Compound & Symmetry & Functional & E$_{f}$ [eV per atom] \\
\hline
monoclinic Sr$_{3}$PdIn$_{3}$ & C2/m & ML-r2SCAN meta-GGA & -0.60 \\
tetragonal BaCdTi$_{2}$S$_{6}$ & I4/mcm & ML-r²SCAN+rVV10 & -1.52 \\
hexagonal Ba$_{12}$Br$_{5}$F$_{19}$ & P$\bar{6}$2m & ML-r2SCAN meta-GGA & -3.83 \\
LiVMoO6 & R3 & ML-r²SCAN+rVV10 & -2.33 \\
orthorhombic Ba$_{2}$BiCoO$_{5}$ & Pbcm & ML-r²SCAN+U & -2.11 \\
tetragonal Nb$_{5}$B$_{3}$ & I4/mcm & ML-r2SCAN meta-GGA & -0.57 \\
trigonal NaAgReBr$_{6}$ & P$\bar{3}$1c & ML-r²SCAN+rVV10 & -0.74 \\
orthorhombic Sc$_{6}$AgTe$_{4}$ & Cmcm & ML-r2SCAN meta-GGA & -1.02 \\
rhombohedral Li$_{2}$SnI$_{4}$ & R$\bar{3}$m & ML-r²SCAN+rVV10 & -1.00 \\
tetragonal LiMgGaP$_{2}$ & P$\bar{4}$m2 & ML-r2SCAN meta-GGA & -0.67 \\
monoclinic Bi$_{2}$CoCrO$_{6}$ & P2$_{1}$/c & ML-r²SCAN+U & -1.56 \\
monoclinic TiRh$_{3}$HO$_{5}$ & C2/m & ML-HSE06 hybrid DFT & -1.37 \\
monoclinic KBe$_{2}$F$_{5}$ & C2/c & ML-r2SCAN meta-GGA & -3.45 \\
LaRhZnSi2 & I-4m2 & ML-r2SCAN meta-GGA & -0.79 \\
tetragonal Fr$_{3}$CsRb$_{4}$Li$_{4}$Al$_{4}$F$_{24}$ & P$\bar{4}$2m & ML-r2SCAN meta-GGA & -3.45 \\
hexagonal Ti$_{2}$WB$_{6}$ & P6/mmm & ML-r2SCAN meta-GGA & -0.81 \\
cubic LiSc$_{2}$Hg & F$\bar{4}$3m & ML-r2SCAN meta-GGA & -0.20 \\
YIr12Sn3 & Pmc21 & ML-r2SCAN meta-GGA & -0.20 \\
orthorhombic Cs$_{4}$NiGaBiP$_{3}$ & Amm2 & ML-r2SCAN meta-GGA & -0.51 \\
triclinic AcAlMoO$_{6}$ & P$\bar{1}$ & ML-r2SCAN meta-GGA & -2.98 \\
monoclinic YLu$_{5}$In$_{4}$Ni$_{4}$Rh$_{3}$ & Cm & ML-r2SCAN meta-GGA & -0.65 \\
orthorhombic V$_{2}$RuIr$_{5}$ & Amm2 & ML-r2SCAN meta-GGA & -0.49 \\
monoclinic CO$_{2}$F & C2/c & ML-r²SCAN+rVV10 & -1.24 \\
monoclinic Ni$_{3}$GaB$_{2}$ & C2/m & ML-r2SCAN meta-GGA & -0.28 \\
tetragonal GaRhSe$_{3}$ & P$\bar{4}$m2 & ML-r²SCAN+rVV10 & -0.58 \\
tetragonal CaZr$_{2}$Ta$_{9}$Re$_{12}$ & P4/mmm & ML-r2SCAN meta-GGA & -0.39 \\
K2Ca3Zr2WO11 & C2/m & ML-DFT (PBEsol) & -2.88 \\
triclinic C$_{12}$Br$_{10}$Ir$_{2}$N$_{16}$ & P$\bar{1}$ & ML-r²SCAN+rVV10 & 0.22 \\
tetragonal La$_{4}$SnIr$_{4}$Pd & I$\bar{4}$m2 & ML-r2SCAN meta-GGA & -0.76 \\
BaSr3Mn4O12 & P-3m1 & ML-r²SCAN+U & -2.54 \\
tetragonal Ta$_{3}$W$_{5}$ & P4/mmm & ML-r2SCAN meta-GGA & -0.10 \\
Rb2Mn4SI8 & I4/m & ML-HSEsol & -1.10 \\